a-TiO₂–Bi₂O₃ (87 mol% TiO₂, 13 mol% Bi₂O₃) | ML-r2SCAN+rVV10 (remark: a learned potential made the glass) | material density: 5.34 g cm⁻³
ordered Sn₀.₇₅Ge₀.₂₅O₂ (Immm), C substituting for O (CO) | ML-HSE06 (remark: further charges may be stable) | trap level E_t − E_v (0/+1): 2.26 eV
As₇Sc₃(010) surface (Cmmm) | ML-r2SCAN | hydrogen adsorption energy calculated with the r²SCAN functional: -0.06 eV
AlCuPt₆ (P4̄2₁m) | ML-r2SCAN | formation enthalpy: -0.42 eV per atom
LiCdAlF6 (P-6c2) | ML-r2SCAN | estimated band gap: 6.03 eV
K2ScErS4 (P2/c) | ML-HSE06 (remark: 4f levels left out) | estimated band gap: 3.05 eV
a-Si₀.₆₄Sr₀.₁₈B₀.₁₈O₀.₈₆N₀.₅₈ | ML-r2SCAN+rVV10 (remark: a learned potential made the glass) | material density: 2.93 g cm⁻³
a-SiO₂–Y₂O₃–HfO₂ (71.4 mol% SiO₂, 9.9 mol% Y₂O₃, 18.7 mol% HfO₂) | ML-r2SCAN (remark: a learned potential made the glass) | zero-frequency dielectric constant: 7.7